Every entry in this file is a machine-learned estimate of what the listed functional would return, not a calculated or measured result. Some random noise has been added.

The segregation energy (negative when the best interface site is more stable than a site inside the semiconductor) for Al at a site normally held by Si at the interface that Si(111) forms with Lu3Si5 (remark: an idealized interface), according to estimated r2SCAN, is -1.1 eV.
Property: segregation energy (dopant energy at the best interface site minus that inside the semiconductor); system: the Se-on-Si substitution at the interface of SiGe(110) with an overlayer of Li (remark: an idealized interface); estimated r2SCAN value: -2.19 eV.
If estimated HSE06 is used for vanadium on the Si sublattice in the first coordination shell of the Ta_N substitutional defect in orthorhombic Si2N2O, the resulting binding energy (separated minus paired, all defects neutral) is 1.3 eV.
For the complex binding energy (sum of the two neutral formation energies minus that of the neutral pair) of an extra N atom between lattice sites next to Re on the Ge sublattice in SiGe, estimated HSE06 yields about 2.2 eV.
In the case of the 1NN complex of P substituting for O with interstitial Mn in SnO, the neutral-pair binding energy (positive when the pair is more stable than its separate neutral parts) from estimated HSE06 is about 1.3 eV.
Estimated HSE06 pair binding energy for Sc on a host lattice site directly beside substitutional Sc in silicon (remark: all defects neutral): 2.59 eV.
The relaxed separation work (lower of the values for leaving the impurity on the film or on the substrate) obtained with estimated r2SCAN+rVV10 for AgMg(110)/ZnTiO3(0001) (ilmenite structure) with S at a dose of 9.0e14 cm^-2 between film and substrate (remark: this method failed a lab check: a work of adhesion's change between two substrates) is 1.5 J/m².
Note that the estimated HSE06 incremental binding energy (separate cluster and interstitial minus the combined complex, all neutral) for a monovacancy with three Ge substituted in its first shell in Si after capturing a single Cu interstitial is 3.9 eV.
For a vacant site bordered by one Ge and two As in substitutional positions in silicon, the estimated HSE06 total neutral-cluster binding energy is 4.1 eV.
Applied to W(110) on ZnO(10-10) (wurtzite structure) with H at a dose of 5.0e14 cm^-2 where the two meet (remark: not checked against measurements), estimated r2SCAN gives the relaxed work of adhesion as 1.3 J/m2.
With estimated r2SCAN, the minimum segregation energy (interface minus semiconductor interior, at the most favourable site) for a single vanadium interstitial placed at the NiAs-on-Ge(001) interface (remark: an idealized interface) is about -3.05 eV.
System: the 1NN complex of the Pt_i defect with one C atom in place of a host Si atom in Si (Fd-3m); functional: estimated HSE06; pairing energy (isolated neutral defects minus neutral pair, positive if bound): about 0.51 eV.
Our estimated r2SCAN estimate of the interfacial dopant segregation energy for an interface between VSi2 (CrSi2 type) and Ge(111) containing interstitial W (remark: an idealized interface) is -4.2 eV.
In this work, the interface segregation energy for a single Be atom replacing Si at an interface site in the Er (hcp)/Si(110) stack (remark: an idealized interface) at the estimated r2SCAN level is -2.8 eV.
